Machine-learning estimates, not calculations

GaP, +5 state of the Ta interstitial, zinc-blende; ML-r2SCAN; long-range migration barrier 2.58 eV
ZnS, Sn substituting Zn and migrating via a Zn vacancy in charge state 0, zinc-blende; ML-predicted r2SCAN; migration energy 1.61 eV
SiC (P63mc), Ni migration by the vacancy mechanism, 4H, on Si's site, paired with a vacancy of Si, charge +1; ML-estimated r2SCAN; migration barrier 4.55 eV
BAs, interstitial Ni with charge +2, zinc-blende; surrogate HSE06; migration energy 1.88 eV